Compound & Space group & Theory & Imaginary part of the interband dielectric function at 1.25 eV \\
\hline
Mg2HfRh4Ga & P4/mmm & ML-DFT-r2SCAN & 28 \\
Al4AgBa2Ge3 & P-4m2, No. 115 & ML-DFT-r2SCAN & 26 \\
W2Y2In & P4/mbm, No. 127 & ML-DFT-r2SCAN & 27 \\
Fe2Co12B3Ru8 & I41/amd, No. 141 & ML-DFT-r2SCAN & 49 \\
SnCu2TiAs4 & P6mm, No. 183 & ML-DFT-r2SCAN & 21 \\
Mn5GaMg6 & Immm, No. 71 & ML-DFT-r2SCAN & 31 \\
GaMg2Ba & Cmcm, No. 63 & ML-DFT-r2SCAN & 23 \\
InPd6Hf5 & Immm, No. 71 & ML-DFT-r2SCAN & 25 \\
Zn8MnRh2 & C2/m, No. 12 & ML-DFT-r2SCAN & 34 \\
MgPdPtAl & F-43m & ML-DFT-r2SCAN & 4.7 \\
RhBa6Sb2 & P-62m, No. 189 & ML-DFT-r2SCAN & 11 \\
Ir5Ga2La4 & P2/m, No. 10 & ML-DFT-r2SCAN & 31 \\
Zn8Fe12Rh15 & I4/mmm & ML-DFT-r2SCAN & 29 \\
Ba4Si2Bi5 & P2/m, No. 10 & ML-r2SCAN+rVV10 & 17 \\
Cr2TeSe2 & Pm-3m, No. 221 & ML-DFT-r2SCAN & 12 \\
IrNi2Ti & P4/mmm, No. 123 & ML-DFT-r2SCAN & 35 \\